Estimated by a model fitted to DFT

Compound & Symmetry & Case & Theory & Binding energy (positive if they attract) (between neutral defects) [eV] \\
\hline
monoclinic hafnium dioxide & P2_1/c & titanium-copper pair (Ti(Hf)–Cu(i)) & ML-predicted HSE06 hybrid DFT & 2.06 \\